Estimated by a model fitted to DFT

TaNi2(001)/InSb(100) interface / ML-r2SCAN+rVV10 (remark: this method failed a lab check: work of separation) / work of separation per unit area 2.5 J/m^2
Nb21S8(100)/NbAs2(10-1) interface / ML-r2SCAN+rVV10 / work of separation per unit area 2.6 J/m^2
ThN(110)/SiO2(110) (I-42d) interface / ML-r2SCAN+rVV10 (remark: this method failed a lab check: work of separation) / work of separation per unit area 2.7 J/m^2
P4/mmm PdHg(111) on P213 FeSi(110) / ML-r2SCAN+rVV10 (remark: this method failed a lab check: work of separation) / work of separation per unit area 2.9 J/m^2
Mo(110)/Ti-terminated Mn5Si3-type Ti5Si3(0001) / ML-r2SCAN+rVV10 (remark: this method has passed no lab check, and failed one on pairs that react) / interface separation energy 3.8 J/m^2
P6/mmm LaZn5(10-10) on P63/mcm Zr5Al3C(10-10) / ML-r2SCAN+rVV10 / work of separation per unit area 2.8 J/m^2
CaO(100)/IrF3(10-14) interface / ML-r2SCAN+rVV10 / work of separation per unit area 1.8 J/m^2
Ta4N5(100)/TiN(100) interface / ML-r2SCAN+rVV10 / work of separation per unit area 1.9 J/m^2
Al(001)/rutile-type SnO2(101) / ML-r2SCAN+rVV10 (remark: this method failed a lab check: a work of adhesion's change between two substrates) / interface separation energy 2.8 J/m^2
PbSb2O6(11-20)/hexagonal MoS2(0001) interface / ML-r2SCAN+rVV10 / work of separation per unit area 0.3 J/m^2
Fm-3m TiN(100) on Pa-3 ZnSe2(100) / ML-r2SCAN+rVV10 (remark: this method failed a lab check: work of separation) / work of separation per unit area 1.1 J/m^2
LiGa(100)/Ge(100) interface / ML-r2SCAN+rVV10 (remark: this method failed a lab check: work of separation) / work of separation per unit area 1.7 J/m^2
NaRhO2(0001)/SrTiO3(110) interface / ML-r2SCAN+rVV10 / work of separation per unit area 0.8 J/m^2
HfW2(110)/LiPb(11-20) interface / ML-r2SCAN+rVV10 / work of separation per unit area 2.4 J/m^2
TaSe3(001)/Cs2ZrCl6(110) interface / ML-r2SCAN+rVV10 (remark: this method failed a lab check: work of separation) / work of separation per unit area 0.2 J/m^2
Lu(0001)/Li3Sb(100) interface / ML-r2SCAN+rVV10 (remark: this method failed a lab check: work of separation) / work of separation per unit area 1.5 J/m^2
Pm-3m MgPd(111) on Pm-3m VRh3(111) / ML-r2SCAN+rVV10 / work of separation per unit area 3.3 J/m^2
Cr3C2(001)/TaNi2(112) interface / ML-r2SCAN+rVV10 / work of separation per unit area 4.7 J/m^2
Ni2B(110)/ScTe(10-13) interface / ML-r2SCAN+rVV10 / work of separation per unit area 3.2 J/m^2
Al(111)/N-terminated TaN(0001) (tungsten carbide type) / ML-r2SCAN+rVV10 (remark: this method has passed no lab check, and failed one on pairs that react) / interface separation energy 4.3 J/m^2
P-3m1 La2O3(01-11) on P-3m1 AgScSe2(0001) / ML-r2SCAN+rVV10 / work of separation per unit area 1 J/m^2
Fm-3m Al(100) on Pnma IrSi(011) / ML-r2SCAN+rVV10 / work of separation per unit area 2.6 J/m^2
RuAl(100)/NdSb(100) interface / ML-r2SCAN+rVV10 / work of separation per unit area 3.4 J/m^2
PdTe(10-11)/SrF2(111) interface / ML-r2SCAN+rVV10 (remark: this method failed a lab check: work of separation) / work of separation per unit area 0.3 J/m^2